Surrogate-model predictions

compound  theory  W_sep [J/m2]
orthorhombic FeP2(010) covered by monoclinic TaON(100)  surrogate r2SCAN+rVV10  2.3
cubic TiW(100) [bcc (100)] covered by orthorhombic Nb5B6(010)  surrogate r2SCAN+rVV10  6.4